TlNp$_2$F$_8$ (C2/m) was studied in ML-DFT-r2SCAN, where its N(E$_F$) equals 0.8 per eV per atom.
ScTiPd$_6$ (P$\bar{6}$m2) was studied in ML-DFT-r2SCAN, where its N(E$_F$) equals 0.28 per eV per atom.
Within ML-r2SCAN+rVV10, Sr$_5$Ir$_4$Sb$_4$Au$_2$F$_4$ (I4/mmm) is found to have a N(E$_F$) of 0.27 per eV per atom.
SrPt$_2$SiCu (I$\bar{4}$m2) was studied in ML-DFT-r2SCAN, where its N(E$_F$) equals 0.44 per eV per atom.